# A fitted model's guesses (not first-principles results)

ML-r2SCAN predicts that the (01-2) surface of GeSiTe3 (P-1) has an E_vac − E_VBM of 5.37 eV.
ML-r2SCAN gives the (10-14) surface of Pb2Sc6Se3Te9 (R-3, #148) an E_vac − E_VBM of 5.20 eV.
ML-r2SCAN gives the (110) surface of BiP (F-43m, #216) an E_vac − E_VBM of 4.51 eV.
ML-r2SCAN gives the (001) surface of strontium gold tin sulfide SrAu2SnS4 (I222, #23) an E_vac − E_VBM of 6.18 eV.